Estimates, from a fitted model

Each compound, then its ML-estimated band gap [eV]
orthorhombic Sb<sub>2</sub>Se<sub>2.9</sub>S<sub>0.1</sub> (Pnma): 1.15
Cd<sub>0.25</sub>Co<sub>0.75</sub>Se: 1.13
K<sub>3</sub>PrP<sub>2</sub>O<sub>8</sub>: 7.14
AgIn<sub>2</sub>Te<sub>3</sub>Br<sub>0.95</sub>I<sub>0.05</sub>: 1.37
KTa<sub>3</sub>(WO<sub>6</sub>)<sub>2</sub>: 2.08
Al0.66In0.34P: 2.36
Mg<sub>2</sub>PrInSe<sub>5</sub>: 2.05
Hg<sub>3</sub>(AsS<sub>4</sub>)<sub>2</sub>: 2.22
Tl<sub>3</sub>Ta<sub>2</sub>AsS<sub>11</sub>: 1.81
Cr0.4Lu0.6Cl3: 3.05
Nd<sub>0.6</sub>Pr<sub>0.4</sub>NiLa<sub>5</sub>O<sub>10</sub>: 3.55
K0.05Pb0.95S: 0.58
Cu<sub>0.27</sub>Ag<sub>0.73</sub>In<sub>5</sub>S<sub>8</sub>: 1.53
TiO1.92S0.08: 2.80
Fe<sub>1.99</sub>Si<sub>0.01</sub>O<sub>3</sub>: 2.20
Rb<sub>1.6</sub>K<sub>0.4</sub>Bi<sub>4</sub>O<sub>7</sub>: 2.74
LuMg2H7Pd: 1.47
tetragonal Ga<sub>0.4</sub>Al<sub>1.6</sub>AsP (I-42d): 2.19
CaCuSiS<sub>4</sub>: 2.86
K<sub>2</sub>NaIBr<sub>2</sub>: 5.92
Y<sub>0.9</sub>Yb<sub>0.1</sub>Bi<sub>2</sub>ClO<sub>4</sub>: 2.37
MnSe<sub>1.2</sub>Cr<sub>2</sub>O<sub>2.8</sub>: 1.85
EuBi<sub>2</sub>F<sub>8</sub>: 3.11
Ba<sub>0.95</sub>Te<sub>4</sub>Tm<sub>2</sub>Zn<sub>0.05</sub>: 1.40